Estimated by a model fitted to DFT

{"formula": "h-BN", "case": "Re_B substitutional defect adjacent to one Li atom in place of a host B atom", "xc": "surrogate HSE06", "fixed-charge binding energy for Li_B(0) + Re_B(+2) → Li_B–Re_B(+2) [eV]": 1.74}